{"compound": "Na2TiO3", "space_group": "C2/c", "system": "neutral Ti vacancy, Ti-rich", "method": "ML-r2SCAN", "ΔE_f [eV]": 13.87}
{"compound": "film of rhombohedral RbYS2(10-14) on monoclinic Ir4Si5(100)", "method": "ML-r2SCAN+rVV10", "remark": "this method failed a lab check", "ideal work of separation [J m-2]": 1.19}
{"compound": "Ca2 La1", "space_group": "Imma", "method": "ML-r2SCAN", "predicted energy band gap [eV]": 0.00}
{"compound": "K2 N6 Ta1", "space_group": "P-31m", "method": "ML-r2SCAN+D4", "enthalpy of formation [eV per atom]": -0.35}